# Learned estimates of DFT results (not simulated directly)

ML-r²SCAN with HSE06's shift run on amorphous Hf82Al18 oxynitride with 35% N (remark: a learned potential made the glass; this method failed a lab check) finished: predicted Tauc optical gap = 3.6 eV
ML-r²SCAN with HSE06's shift run on glassy Zn₄₀Sn₁₈Sb₄₂ (remark: a learned potential made the glass; this method failed a lab check) finished: predicted Tauc optical gap = 0.4 eV
ML-r²SCAN with HSE06's shift run on glassy 48.7Al₂O₃·22.2Lu₂O₃·29.1SiO₂ (remark: a learned potential made the glass; this method failed a lab check) finished: predicted Tauc optical gap = 5.8 eV
ML-r²SCAN with HSE06's shift run on glassy 42.3SiO₂·35.1SnO₂·19.6WO₃·3.1Ga₂O₃ (remark: a learned potential made the glass; this method failed a lab check) finished: predicted Tauc optical gap = 4.2 eV
ML-r²SCAN with HSE06's shift run on amorphous Si76Ta15Fe9 oxynitride with 14% N (remark: a learned potential made the glass; this method failed a lab check) finished: predicted Tauc optical gap = 4.4 eV
ML-r²SCAN with HSE06's shift run on amorphous Co55Zr45 oxynitride with 50% N (remark: a learned potential made the glass; this method failed a lab check) finished: predicted Tauc optical gap = 2.9 eV
ML-r²SCAN with HSE06's shift run on glassy Zr₁₂Te₆₁Se₂₇ (remark: a learned potential made the glass; this method failed a lab check) finished: predicted Tauc optical gap = 0.7 eV
ML-r²SCAN with HSE06's shift run on amorphous Ge17Ag9Mo74 (remark: a learned potential made the glass; this method failed a lab check) finished: predicted Tauc optical gap = 2.7 eV
ML-r²SCAN with HSE06's shift run on glassy 59.3SiO₂·30.8BaO·9.9P₂O₅ (remark: a learned potential made the glass; this method failed a lab check) finished: predicted Tauc optical gap = 6.7 eV
ML-r²SCAN with HSE06's shift run on glassy Si₀.₇₈Mg₀.₂₂O₀.₃₉₆N₀.₉₂₃ (remark: a learned potential made the glass; this method failed a lab check) finished: predicted Tauc optical gap = 4.8 eV
ML-r²SCAN with HSE06's shift run on glassy Ge₃₂Sb₂₄Te₂₄S₂₀ (remark: a learned potential made the glass; this method failed a lab check) finished: predicted Tauc optical gap = 0.5 eV
ML-r²SCAN with HSE06's shift run on glassy 44.7Al₂O₃·48.5SiO₂·6.8P₂O₅ (remark: a learned potential made the glass; this method failed a lab check) finished: predicted Tauc optical gap = 6.3 eV
ML-r²SCAN with HSE06's shift run on glassy Ga₀.₆₇Sc₀.₂₅Y₀.₀₈O₁.₁₈₆N₀.₂₀₉ (remark: a learned potential made the glass; this method failed a lab check) finished: predicted Tauc optical gap = 3.7 eV
ML-r²SCAN with HSE06's shift run on amorphous Al47In29Si24 oxide (remark: a learned potential made the glass; this method failed a lab check) finished: predicted Tauc optical gap = 3.9 eV
ML-r²SCAN with HSE06's shift run on glassy 28.5Al₂O₃·54HfO₂·17.5Ta₂O₅ (remark: a learned potential made the glass; this method failed a lab check) finished: predicted Tauc optical gap = 5.0 eV
ML-r²SCAN with HSE06's shift run on amorphous Si48Ca39Al13 oxynitride with 50% N (remark: a learned potential made the glass; this method failed a lab check) finished: predicted Tauc optical gap = 4.7 eV